Estimates, from a fitted model

Each compound, then its ML-estimated thermal conductivity κ [W/m·K]
K5Cr3H14 = 2.83
KFeSi$_3$S$_8$ = 1.51
Cs$_2$NaGd$_{0.2}$Sc$_{0.8}$I$_6$ = 0.462
Ru$_2$INO$_2$ = 5.2
Mg$_2$Fe$_{12}$As$_7$ = 2.72
Ho$_3$TaO$_3$ = 6.1
Cd0.91Be0.09Te = 2.02
TiRuGe = 5.1
CrSe$_3$In = 1.77
Mn$_{0.235}$Co$_{0.705}$Ge$_{0.82}$Bi$_{2.02}$Te$_5$ = 0.82
Tb3MnBi5 = 6.9
AgAl$_5$Se$_8$ = 1.46
Ca$_{0.56}$Sr$_{0.44}$F$_2$ = 4.28
InAgSnTe$_2$S$_2$ = 0.60
Ca1.008Mg0.984Fe0.0015Sc0.0035Mn0.003C2O6 = 5.8
NaCd$_2$InS$_4$ = 3.59